# Surrogate-model predictions for known or invented materials (not simulated directly)

TiNiSn in F-43m, No. 216, (110) slab
functional: ML-r2SCAN+rVV10
ionisation energy: 4.5 eV

MgO in P63/mmc, (10-10) surface
functional: ML-r²SCAN
ionisation energy: 4.9 eV

La2CdS4 in Imma, No. 74, (110) slab
functional: ML-r2SCAN+rVV10
ionisation energy: 5.6 eV

TlLa2AgO4 in P4/mmm, (110) surface
functional: ML-r²SCAN
ionisation energy: 4.5 eV

BaLa4Si2GeO13 in P-3, No. 147, (210) slab
functional: ML-r²SCAN
ionisation energy: 6.0 eV

BaAs2O4 in P42/mbc, (110) surface
functional: ML-r²SCAN
ionisation energy: 5.2 eV

CsCu2PS4 in Pmn21, (001) surface
functional: ML-r2SCAN+rVV10
ionisation energy: 3.5 eV

Ba2BiGa11O20 in Cm, No. 8, (20-1) slab
functional: ML-r²SCAN
ionisation energy: 5.9 eV

ordered Mg0.2Zn0.8S in Cmc2_1, No. 36, (010) slab
functional: ML-r2SCAN+rVV10
ionisation energy: 6.5 eV

VO(SO4) in Cc, (010) surface
functional: ML-r²SCAN
ionisation energy: 6.9 eV

K2GeTe4 in Pnma, No. 62, (100) slab
functional: ML-r²SCAN
ionisation energy: 4.6 eV

TiVO4 in P2/c, No. 13, (010) slab
functional: ML-r²SCAN
ionisation energy: 5.7 eV

GeSnTe3 in P-1, (001) surface
functional: ML-r²SCAN
ionisation energy: 5.2 eV

Gd3GeO5N in Cmc2_1, No. 36, (110) slab
functional: ML-r²SCAN
ionisation energy: 4.6 eV

Ga3CuSn2MoO11 in P6_3/m, No. 176, (11-20) slab
functional: ML-r2SCAN+U+rVV10
ionisation energy: 5.7 eV

wadeite-type Tl2TiSi3O9, (11-20) slab
functional: ML-r²SCAN
ionisation energy: 6.5 eV